Task: estimate the ML-r2SCAN and r2SCAN+rVV10 result for ordered BeAl0.5In1.5S4 (P-42c).
Answer: static k value 9.9

Q: What does ML-DFT (r2SCAN) give for Ge3As2P (C2/m)?
A: The static k value is 12.8.